Properties predicted by machine learning for known or invented materials (not simulated directly)

We ran ML-HSE06 hybrid DFT on Na3CuTa4O12(1 1 0) [P4_2/nmc, tetragonal] (from the bulk band edges) and found that its ionization potential is 5.05 eV. When Sr7B4S13(0 1 0) [C2/c, monoclinic] (from the bulk band edges) is calculated with ML-r2SCAN+rVV10, the ionization potential is 4.54 eV.